Calculated results with some random noise added

alpha-Al$_{2}$O$_{3}$ (space group R-3c), La–La complex ($\mathrm{La_{Al}}$–$\mathrm{La_{Al}}$) / approximate HSE / transition level below conduction band (+1/0): 7.18 eV
orthorhombic HfO$_{2}$ (hafnium oxide) (space group Pca2$_{1}$), oxygen divacancy ($\mathrm{V_{O}}$–$\mathrm{V_{O}}$) / approximate HSE / transition level below conduction band (+4/+2): 2.62 eV
diamond cubic Si (space group Fd-3m), Au on Si's site next to Te on Si's site / approximate HSE / transition level below conduction band (0/-1): 0.13 eV
4H-SiC (space group P63mc), F on C's site next to a vacancy of Si / approximate HSE / transition level below conduction band (+1/0): 1.63 eV
2H-MoS2 (space group P63/mmc), C on S's site next to O on S's site / approximate HSE (remark: C_S–O_S(0) has its parts in two layers; C_S–O_S(-1) has its parts in two layers) / transition level below conduction band (0/-1): 0.71 eV
Cu2O (space group Pn-3m), Cl on O's site next to interstitial H / approximate HSE / transition level below conduction band (-1/-2): -0.01 eV
sinoite (Si$_{2}$N$_{2}$O), P–P complex ($\mathrm{P_{Si}}$–$\mathrm{P_{Si}}$) / approximate HSE / transition level below conduction band (+2/0): 3.2 eV
α-GaN, Be–B complex ($\mathrm{Be_{i}}$–$\mathrm{B_{Ga}}$) / approximate HSE / transition level below conduction band (+2/0): -0.18 eV
monoclinic HfZrO$_{4}$ (hafnium zirconium oxide) (space group Pc), Y–N complex ($\mathrm{Y_{Hf}}$–$\mathrm{N_{O}}$), ordered alloy / approximate HSE (remark: N_O–Y_Hf(+1) is lower with its parts further apart) / transition level below conduction band (+2/+1): 3.98 eV
cubic BAs (space group F-43m), vacancy–Si complex ($\mathrm{V_{As}}$–$\mathrm{Si_{As}}$) / approximate HSE (remark: Si_As–v_As(0) can rearrange into a lower defect; Si_As–v_As(-1) can rearrange into a lower defect) / transition level below conduction band (0/-1): 0.81 eV
diamond-cubic Ge (space group Fd-3m), C–vacancy pair ($\mathrm{V_{Ge}}$–$\mathrm{C_{Ge}}$) / approximate HSE (remark: at or just beyond a band edge in HSE06) / transition level below conduction band (-3/-4): 0.36 eV
β-Ga$_{2}$O$_{3}$, Zr–C complex ($\mathrm{Zr_{Ga}}$–$\mathrm{C_{O}}$) / approximate HSE (remark: C_O–Zr_Ga(+4) has rearranged away from the named sites; C_O–Zr_Ga(+4) may not be converged) / transition level below conduction band (+4/+1): 2.06 eV
A-type La$_{2}$O$_{3}$, Ge–F complex ($\mathrm{Ge_{La}}$–$\mathrm{F_{O}}$) / approximate HSE / transition level below conduction band (+2/0): 1.3 eV